# Predictions of a model fitted to DFT

Mg3ZnFe2Ag2Se8 (Pnma), neutral Mg vacancy, Mg-rich / ML-r²SCAN / energy of formation 4.33 eV